{"compound": "tetragonal Ni4Pt3", "space_group": "P-4m2", "method": "ML-r2SCAN meta-GGA", "bulk modulus B [GPa]": 227}
{"compound": "monoclinic Mg4Zr3Nb4C8", "space_group": "C2/m", "method": "ML-r2SCAN meta-GGA", "bulk modulus B [GPa]": 133}
{"compound": "La6Al5Rh4C4N10", "space_group": "I4/mmm", "method": "ML-r2SCAN meta-GGA", "bulk modulus B [GPa]": 170}
{"compound": "cubic Zn2Ge3O8", "space_group": "P4332", "method": "ML-r2SCAN meta-GGA", "bulk modulus B [GPa]": 161}